Machine-learning estimates, not calculations

Compound & Symmetry & System & Functional & Result \\
\hline
SiC & P63mc & Sn interstitial carrying total charge -2, 4H & ML-r2SCAN & migration barrier 1.72 eV \\
AlN & - & Mo_Al-V_Al pair carrying total charge -2, wurtzite & ML-r2SCAN & activation energy for migration 2.95 eV \\